Estimates for ideal, clean interfaces

crystal; method; remark; result
Pt(111) grown on Nb₂₁S₈(110); surrogate r2SCAN+rVV10; -; work of separation per unit area 5.4 J/m^2
TiAl₃(101) grown on Na(110); surrogate r2SCAN+rVV10; -; work of separation per unit area 1.3 J/m^2
CuPd(110)–Al₂O₃(0001) (corundum type) interface; surrogate r2SCAN+rVV10; this method failed a lab check: a work of adhesion's change between two substrates; interface separation energy 1.4 J/m^2
BiSe₂(10-1) grown on Sm₂O₂Te(101); surrogate r2SCAN+rVV10; -; work of separation per unit area 1 J/m^2